Compound, Space group, System, Theory, Remark, Result
"film of Cmcm TaB(001) on P-3m1 CaCd2P2(10-11), fit 3", -, -, ML-r2SCAN+rVV10 with HSE06 band edges, this method failed a lab check, electron barrier 0.49 eV
SrPo2S, I41/amd, -, "ML-r2SCAN+rVV10, from the Fermi surface", -, mean plasma frequency 6.22 eV
"β-Ga1.25Al0.75O3/β-Ga0.5Al1.5O3 interface, coherently strained to (−201)-oriented β-Al0.75In0.25GaO3", -, -, an ML model of a dielectric-dependent hybrid+SOC, this method failed a lab check, electron barrier from the first layer into the second 0.62 eV
LiZrO4·3H2O, "P63mc, #186", -, ML-r2SCAN+rVV10, without LO-TO splitting, top optical phonon 3775 cm⁻¹
Al2 Se3, "Pbcn, #60", "Cr_Al center, in the growth that favours it most", ML-r2SCAN with HSE06 band edges, further charges may be stable, formation energy with Fermi level in mid gap 0.77 eV
(130)-oriented Hf1 O3 surface, "Cmcm, #63", from the bulk band edges, ML-r2SCAN+rVV10, -, ionization potential 6.35 eV
Fm-3m Co(111) on R-3m Al4C3(0001), -, -, ML-r2SCAN+rVV10, this method failed a lab check, work of separation 1.77 J/m²
non-crystalline 87SiO2-13Sc2O3 (mol%), -, -, an ML model of a learned potential, -, density 2.44 g/cm³
Ba1 S4 Se1 Sn1 Sr3, "P1, #1", -, ML-HSE06+D3, -, predicted band gap 2.37 eV
Mg6 N1 O16 P1 V2, "P41, #76", -, ML-r2SCAN+U and HSE06, -, static permittivity 7.8
(001)-oriented Cu3 Mg3 Ru4 Sn4 Ta3 surface, "P-4, #81", -, ML-r2SCAN, -, surface energy 1.66 J/m²
K1 Pt2 Rh1, "I-4, #82", -, ML-r2SCAN, -, plasma frequency 2.97 eV
BaWSnO5F2, P21/c, F vacancy, ML-r2SCAN with HSE06 band edges, further charges may be stable, transition level above valence band (+1/0) 4.13 eV
amorphous Si0.55Al0.27B0.18O1.595N0.12, -, -, ML-r2SCAN with HSE06's shift, a learned potential made the glass; this method failed a lab check, predicted Tauc gap 6.46 eV
(11-20)-oriented Al3 Ca1 Rb3 Te7 surface, "R3m, #160", -, ML-r2SCAN+rVV10, -, ionization potential 4.32 eV
"BaTiO3/PbHfO3 interface, coherently strained to (001)-oriented PbSnO3", -, -, an ML model of a dielectric-dependent hybrid+SOC, this method failed a lab check, hole barrier from the first layer into the second -0.50 eV
Br3 F4 Li1 O3 Sr6, "Cmme, #67", at 300 K, ML-r2SCAN, -, isotopically pure lattice thermal conductivity 1.69 W/(m K)
Si1 Y1, "P213, #198", "V_Si^0 center, Si-rich", ML-r2SCAN, -, defect formation energy 2.15 eV
Hg1 O4 U1, "Cmmm, #65", "K_i center, in the growth that favours it most", ML-r2SCAN with HSE06 band edges, further charges may be stable, formation energy with Fermi level in mid gap 1.40 eV
La7CeCr16N24, C2/m, -, ML-r2SCAN, -, energy of formation -1.06 eV per atom
Au1 Se3 Sr1 Y1, "P21/m, #11", -, ML-r2SCAN+rVV10, -, mean electron mass 0.32 electron masses
monolayer MoTe2 on Ni(100), -, -, ML-r2SCAN+rVV10, -, unrelaxed work of separation 1.54 J/m²
Al0.625Ga0.375As0.125P0.875/Al0.25Ga0.75As on Si0.5Sn0.5(001), -, -, ML-HSE06+SOC, this method failed a lab check, hole barrier from the first layer into the second -0.36 eV
Rh(001) coating on corundum-structured Ga2O3(0001), -, -, ML-r2SCAN+rVV10 with HSE06 band edges, -, electron barrier 1.87 eV